# Surrogate-model predictions

We ran ML-r2SCAN+rVV10 on the interface between Pb(001) and TaC(001) (rock salt structure) (remark: this method failed a lab check) and found that its work of separation is 0.95 J/m².

When Sc3P2Se (Immm, No. 71) is calculated with ML-r2SCAN, the formation energy is -1.83 eV/atom.

We ran ML-HSE06 on Co2TaYSb2 (Pmn21, No. 31) and found that its formation energy is -0.62 eV/atom.

We ran ML-r2SCAN+rVV10 on 1L Bi2Se3 contacted by Cu(111) and found that its unrelaxed work of separation is 1.09 J/m².

When the (113) surface of V14MoAl (P4/mmm) is calculated with ML-r2SCAN, the surface energy is 2.63 J/m2.

We ran ML-r2SCAN on the (1-11) surface of Mg5PdNb12O36 (P-1) and found that its surface energy is 0.98 J/m2.

When La5FeAsPd5Ru2 (P63/mmc, No. 194) is calculated with ML-r2SCAN, the predicted band gap is 0.00 eV.

When a (10-12)-oriented ScBa2O3 surface (P-3m1, No. 164) is calculated with ML-r2SCAN, the surface energy is 0.36 J/m2.

We ran ML-r2SCAN on non-crystalline Ta0.66Ti0.17B0.17O2.24 (remark: a learned potential made the glass) and found that its static dielectric constant is 17.4.

When KNbO3/KTaxNb1−xO3 (x = 0.75) on SrTiO3(001) is calculated with an ML model of a dielectric-dependent hybrid+SOC (remark: this method failed a lab check), the hole barrier from the first layer into the second is 0.15 eV.

We ran ML-r2SCAN on a dilute Pd solute in Rh (Fm-3m) and found that its heat of solution from its element is 0.32 eV.

We ran ML-r2SCAN+rVV10 with HSE06 band edges on TiO2(101) [P42/mnm] on an InNbO4(110) substrate and found that its valence offset (film less substrate) is 1.08 eV.

When InAsF6 (R-3m, No. 166) is calculated with ML-HSE06, the electronic permittivity is 2.40.

We ran ML-HSE06 on a (11-1)-oriented Cs3BAs2 surface (C2/c, No. 15) (from the bulk band edges) and found that its ionization potential is 2.98 eV.

When Ga2TaGe2 (P-3m1, No. 164) is calculated with ML-r2SCAN, the plasma frequency is 5.19 eV.

We ran ML-r2SCAN+rVV10 on P-6m2 WN(10-10) on F-43m ZnSe(110) (remark: this method failed a lab check) and found that its work of separation is 0.34 J/m².

When non-crystalline Zr0.59Ta0.35H0.06 (ρ = 2.204 g/cm³) is calculated with ML-r2SCAN+rVV10 (remark: a learned potential made the glass), the Young's modulus is 84 GPa.

We ran ML-r2SCAN on a-SiO2/a-HfO2 (oxide layer: 75% Ce + 25% Pa) (remark: a learned potential made the glass; this method failed a lab check; the HfO2 is largely crystalline) and found that its threshold shift is -0.453 V.

When Ba2FeGe2O7 (P-421m) (at 300 K) is calculated with ML-r2SCAN+U, the isotopically pure lattice thermal conductivity is 1.67 W/(m K).

We ran ML-HSE06+SOC on In0.4375Al0.5Ga0.0625P/Si on Si0.9375Ge0.0625(001) (remark: this method failed a lab check) and found that its hole barrier from the first layer into the second is -0.24 eV.

We ran ML-r2SCAN+rVV10 on 1L InSe contacted by TiSe2 and found that its unrelaxed work of separation is 0.24 J/m².

When Co3Mn (R-3m, No. 166) is calculated with ML-r2SCAN, quasi-harmonic to first order, the mean linear thermal expansion at 300 K by r2SCAN is 11.5 10⁻⁶/K.

We ran ML-r2SCAN on CuPd2Co2V3 (P4/mmm, No. 123) and found that its plasma frequency is 3.35 eV.

When Tm2Sr3O6 (Cmmm, No. 65) is calculated with ML-r2SCAN, the shear modulus is 52 GPa.

When a ZrSi(010)/Tl2PtCl6(111) Schottky contact is calculated with ML-r2SCAN+rVV10 with HSE06 band edges (remark: this method failed a lab check), the electron barrier is 0.41 eV.

When Mn8Mg2Ba14Ge7O45 (P21/c, No. 14) is calculated with ML-r2SCAN+U (remark: without LO-TO splitting), the highest zone-center phonon is 819 cm-1.

When ScNiSb(110) on a RbCl(100) substrate is calculated with ML-r2SCAN+rVV10 with HSE06 band edges, the valence offset (film less substrate) is 5.36 eV.

We ran ML-r2SCAN on OsRu2Re3B9 (P63mc, No. 186) and found that its shear modulus is 235 GPa.

When GaCuRh (P63/mmc, No. 194) is calculated with ML-r2SCAN, the formation energy is -0.41 eV/atom.

We ran ML-r2SCAN on La in Ru at 800 K and found that its free energy of segregation to grain boundaries is -1.59 eV.

We ran ML-HSE06 on Sc6ZnSe3S2 (C2/m, No. 12) and found that its predicted band gap is 0.00 eV.

We ran ML-r2SCAN on the (11-21) surface of W2H (P-31m) and found that its work function is 4.66 eV.